Estimates, from a fitted model

For each compound: ML-estimated thermal conductivity [W m⁻¹ K⁻¹]; ML-estimated volume per atom [Å³]; ML-estimated highest Raman-active frequency [cm⁻¹]; ML-estimated bulk modulus [GPa]
Er2S3O9 | 2.38, 14.8, 1124, 31
KAsPd | 12.3, 26, 284, 35
B0.9Ga0.1N | 36.9, 8.5, 1376, 200
ScTbS3 | 1.50, 21, 359, 80
Ce3Mg0.5As0.03Si0.97S7 | 1.11, 23, 507, 65
KAg2Cl3 | 0.395, 25, 183, 25
Sn0.24In0.76Bi2Te4 | 0.60, 33, 147, 35
Tb4CrGa12 | 14.7, 18.6, 244, 80
SrCa3Sb2O9 | 2.27, 13.5, 738, 120
MgGeP2 | 21.5, 22, 404, 71
CdNiSn2 (I-42d) | 35.1, 20, 209, 80
GdCuSO | 2.11, 15.7, 503, 100
CoAsS4 | 4.37, 19.3, 475, 35
FeTa4ClO11 | 2.73, 12.9, 918, 170
GaSe0.2S0.8 | 8.1, 22, 361, 34
ZnY2Se4 | 2.14, 26, 245, 62